Neural-network predictions for real and hypothetical materials (not calculations)

When the Zr-Ir compound Zr3Ir5 (Cmmm, No. 65) is calculated with ML-r²SCAN, the compressional wave velocity is 4.92 km/s. When the Sr-Zn-Pt-Ga compound Sr2Zn3PtGa4 (P-4m2, No. 115) is calculated with ML-r²SCAN, the compressional wave velocity is 3.90 km/s. We ran ML-r²SCAN+rVV10 on ScAsSe (P4/nmm) and found that its compressional wave velocity is 5.24 km/s. We ran ML-r²SCAN on Ba3Ca3In7Au3 (Pm) and found that its compressional wave velocity is 3.05 km/s. We ran ML-r²SCAN on LaMgVGe2 (lanthanum magnesium vanadium germanide) (I-4m2, No. 119) and found that its compressional wave velocity is 5.15 km/s. When Na2Si2O5 (P21) is calculated with ML-r²SCAN+U, the compressional wave velocity is 6.19 km/s. When Si2HAg2IN2F2 (P21/c) is calculated with ML-r²SCAN+rVV10, the compressional wave velocity is 3.34 km/s. When Sr8MnSiB12Rh19 (Cm) is calculated with ML-r²SCAN, the compressional wave velocity is 5.47 km/s. We ran ML-r²SCAN on C2SSc10Si4Te (P31m, No. 157) and found that its compressional wave velocity is 6.92 km/s. We ran ML-r²SCAN on the Pd-Pt-Zn compound Pd2Pt8Zn (C2/m, No. 12) and found that its compressional wave velocity is 4.21 km/s. We ran ML-r²SCAN on the Ca-Al-Sn compound CaAl2Sn3 (Cmmm, No. 65) and found that its compressional wave velocity is 3.86 km/s. When O13S2Te2Yb2 (P-1, No. 2) is calculated with ML-r²SCAN, the compressional wave velocity is 3.80 km/s. We ran ML-r²SCAN on CoIr3PSi3 (Pm, No. 6) and found that its compressional wave velocity is 5.77 km/s. We ran ML-r²SCAN on AlMnNNi (F-43m, No. 216) and found that its compressional wave velocity is 7.03 km/s. We ran ML-r²SCAN on NiPtB2 (C2/m) and found that its compressional wave velocity is 5.43 km/s. When Sr2MnO3 (strontium manganese oxide) (C2/c, No. 15) is calculated with ML-r²SCAN+U, the compressional wave velocity is 5.50 km/s. We ran ML-r²SCAN+U on La4Rh6O19 (lanthanum rhodium oxide) (I23, No. 197) and found that its compressional wave velocity is 5.60 km/s. We ran ML-r²SCAN+rVV10 on Ba2Ca2OP2 (P1, No. 1) and found that its compressional wave velocity is 4.70 km/s. When V12AlAs3 (vanadium aluminum arsenide) (Pmmm, No. 47) is calculated with ML-r²SCAN, the compressional wave velocity is 6.76 km/s. When Na2AlGaO6 (sodium aluminum gallium oxide) (Fm-3m, No. 225) is calculated with ML-r²SCAN, the compressional wave velocity is 8.32 km/s. When Sc3TiGeSi7 (Pmm2) is calculated with ML-r²SCAN, the compressional wave velocity is 7.52 km/s. We ran ML-r²SCAN+U on CoLaNaO6Te (P21, No. 4) and found that its compressional wave velocity is 5.84 km/s. We ran ML-r²SCAN on the Nd-Au-In compound NdAuIn (P-62m, No. 189) and found that its compressional wave velocity is 3.57 km/s. When CaCu2 (P6/mmm) is calculated with ML-r²SCAN, the compressional wave velocity is 4.49 km/s.